Estimates for ideal, clean interfaces

rhenium (10-11) (P63/mmc)/nickel monoboride (111) (Cmcm) interface by estimated r2SCAN+rVV10 => interfacial work of separation 5.32 J m⁻²
beryllium (10-11) (P63/mmc)/cesium chloride (110) (Pm-3m) interface by estimated r2SCAN+rVV10 (remark: this method failed a lab check: work of separation) => interfacial work of separation 0.35 J m⁻²
tin (100)/Al2SiO5 (001) interface by estimated r2SCAN+rVV10 (remark: this method failed a lab check: a work of adhesion's change between two substrates) => interfacial work of separation 0.55 J m⁻²
copper (100) (Fm-3m)/praseodymium nitride (100) (Fm-3m) interface by estimated r2SCAN+rVV10 (remark: this method failed a lab check: work of separation) => interfacial work of separation 1.59 J m⁻²
I41/amd YSi2(001) on Im-3 IrP3(100) by estimated r2SCAN+rVV10 (remark: this method failed a lab check: work of separation) => interfacial work of separation 2.01 J m⁻²
titanium nitride (100) (Fm-3m)/strontium telluride (100) (Fm-3m) interface by estimated r2SCAN+rVV10 (remark: this method failed a lab check: work of separation) => interfacial work of separation 0.5 J m⁻²
beryllium fluoride (01-11) (P3121)/copper indium diselenide (110) (I-42d) interface by estimated r2SCAN+rVV10 => interfacial work of separation 0.5 J m⁻²
Nb4O5 (101) (P42/nmc)/KErS2 (0001) (R-3m) interface by estimated r2SCAN+rVV10 (remark: this method failed a lab check: work of separation) => interfacial work of separation 0.86 J m⁻²
lithium hydride (100) (Fm-3m)/praseodymium oxychloride (001) (P4/nmm) interface by estimated r2SCAN+rVV10 => interfacial work of separation 0.24 J m⁻²
Cr5B3 (112) (I4/mcm)/barium zinc oxysulfide (001) (Cmcm) interface by estimated r2SCAN+rVV10 (remark: this method failed a lab check: work of separation) => interfacial work of separation 1.65 J m⁻²
platinum diarsenide (100) (Pa-3)/Na3OCl (100) (Pm-3m) interface by estimated r2SCAN+rVV10 => interfacial work of separation 1.43 J m⁻²
iridium (111)/niobium monoboride (010) interface by estimated r2SCAN+rVV10 (remark: this method has passed no lab check, and failed one on pairs that react) => interfacial work of separation 5.48 J m⁻²